ML-r²SCAN+rVV10 predicts that amorphous SiO$_2$-HfO$_2$ (molar ratio 61:39) (remark: a learned potential made the glass) has an elastic modulus (E) of 80 GPa.